Estimated by a model fitted to DFT

Compound & Functional & Remark & Work of separation [J/m²] \\
\hline
F-43m ZnTe(100) on a Pm-3m SrTiO3(100) substrate & estimated r2SCAN+rVV10 & - & 0.71 \\
Fm-3m HfC(100) on a Pnma BaH2(001) substrate & estimated r2SCAN+rVV10 & this method failed a lab check: work of separation & 0.84 \\
P42/mnm TaO2(100) on Pnnm PtGe2(110) & estimated r2SCAN+rVV10 & - & 0.45 \\
Fm-3m Al(100) on a F-43m ZnS(100) substrate & estimated r2SCAN+rVV10 & this method failed a lab check: work of separation & 0.92 \\
Im-3m Nb(110) on I4/mcm V5Si3(110) & estimated r2SCAN+rVV10 & - & 4.61 \\
Pm-3m TbZn(110) on a P63/mmc WB2(0001) substrate & estimated r2SCAN+rVV10 & - & 3.64 \\
P63/mmc Hf(10-11) on a C2/c Pd5B2(100) substrate & estimated r2SCAN+rVV10 & - & 4.12 \\
R-3m Cs2O(0001) on a Pbcm PbO(100) substrate & estimated r2SCAN+rVV10 & - & 0.28 \\
P63/mmc Co(10-11) on a P-3m1 AgScSe2(10-10) substrate & estimated r2SCAN+rVV10 & this method failed a lab check: work of separation & 1.85 \\
Pmmn RuB2(001) on a P6/mmm YCu5(11-21) substrate & estimated r2SCAN+rVV10 & - & 3.96 \\
Pm-3m YZn(100) on Pm-3n Mo3Si(110) & estimated r2SCAN+rVV10 & - & 3.93 \\
P63/mmc Ti2AlC(0001) on a Fm-3m ThN(100) substrate & estimated r2SCAN+rVV10 & - & 2.38 \\
P6/mmm SrAg5(0001) on P6/mmm YCu5(0001) & estimated r2SCAN+rVV10 & - & 2.48 \\
P6/mmm LaGa2(10-11) on a C2/c Ba2ZnO3(001) substrate & estimated r2SCAN+rVV10 & this method failed a lab check: work of separation & 1.25 \\
Be(0001) on Al2SiO5(001) (andalusite structure) & estimated r2SCAN+rVV10 & this method failed a lab check: a work of adhesion's change between two substrates & 0.88 \\
P63/mmc Mg(10-10) on a Pm-3m LaZn(100) substrate & estimated r2SCAN+rVV10 & - & 1.81 \\
P63/mmc Lu(10-11) on an I4/mcm TiSb2(101) substrate & estimated r2SCAN+rVV10 & - & 2.65 \\
C2/m As2Te3(201) on a P42/nmc HfO2(001) substrate & estimated r2SCAN+rVV10 & - & 0.28 \\
Cmcm NbB(111) on Pm-3m Sc3InN(110) & estimated r2SCAN+rVV10 & - & 2.79 \\
I4/mcm Zr2Si(001) on a F-43m InSb(100) substrate & estimated r2SCAN+rVV10 & this method failed a lab check: work of separation & 2.64 \\
P4/mmm TiAl(001) on a C2221 BaNb2O6(021) substrate & estimated r2SCAN+rVV10 & this method failed a lab check: work of separation & 1.41 \\
P-62m Pd2Si(11-21) on a P63/mmc CuScO2(10-10) substrate & estimated r2SCAN+rVV10 & this method failed a lab check: work of separation & 1.08 \\
Ta(110)/B-terminated YB2(0001) interface & estimated r2SCAN+rVV10 & this method has passed no lab check, and failed one on pairs that react & 6.91 \\
I4/mmm TiGa3(112) on I4/mmm TiAl3(101) & estimated r2SCAN+rVV10 & - & 2.96 \\
I41md NbAs(001) on a Fm-3m LiBr(100) substrate & estimated r2SCAN+rVV10 & this method failed a lab check: work of separation & 0.93 \\
P6422 TaSi2(0001) on an I4/mcm Hf2Ge(112) substrate & estimated r2SCAN+rVV10 & - & 3.64 \\
Im-3m W(110) on a P63/mmc WSe2(0001) substrate & estimated r2SCAN+rVV10 & this method failed a lab check: work of separation & 1.16 \\
Os(0001) on ReO3(110) (rhenium trioxide structure) & estimated r2SCAN+rVV10 & this method has passed no lab check, and failed one on pairs that react & 1.11 \\
Pm-3m VRh3(111) on Pm-3m NdCd(110) & estimated r2SCAN+rVV10 & - & 3.4 \\
P63/mmc Ru(10-11) on a C2221 Y3TaO7(110) substrate & estimated r2SCAN+rVV10 & this method failed a lab check: work of separation & 1.97 \\
P21/c LaVO4(010) on a R3m BaTiO3(11-20) substrate & estimated r2SCAN+rVV10 & - & 1.55 \\
P-31m PbSb2O6(11-20) on a R-3 CaSnO3(01-12) substrate & estimated r2SCAN+rVV10 & - & 1.98 \\